# Learned estimates of DFT results for known or invented materials

Formula; Symmetry; System; Functional; Tensile surface stress averaged over directions [N/m]
half-Heusler SnAuMn(100) surface; -; -; ML-DFT-r2SCAN; 0.40
AgNbNpNCl2(11-21) surface; No. 189; -; ML-r2SCAN+rVV10; 0.57
Cr2TaAs2(201) surface; No. 127; -; ML-DFT-r2SCAN; 1.51
PtCs2Se16(100) surface; No. 117; -; ML-r2SCAN+rVV10; 0.12
NiTaSi(101) surface; No. 62; -; ML-DFT-r2SCAN; 1.54
CdKBSe3(110) surface; No. 9; -; ML-DFT-r2SCAN; 0.04
Tm(OH)2Br; P21/m; (100) surface; ML-r2SCAN+rVV10; 0.78
sodium zinc phosphate(010) surface; No. 14; -; ML-DFT-r2SCAN; -0.02
RhLaP(100) surface; No. 62; -; ML-DFT-r2SCAN; 1.41
NbFeB2; Pnma; (121) surface; ML-DFT-r2SCAN; 3.27
Fe3Sn; P63/mmc; (10-11) surface; ML-DFT-r2SCAN; 1.55
SbPO4Na(110) surface; No. 15; -; ML-r2SCAN+U; 0.20